## Cu2Rh3Th4W6(110) surface (space group I-4)
ML-r2SCAN results
surface energy σ: 1.99 J/m²

## AuGa4Pd2(40-3) surface (space group C2/m)
ML-r2SCAN results
surface energy σ: 0.94 J/m²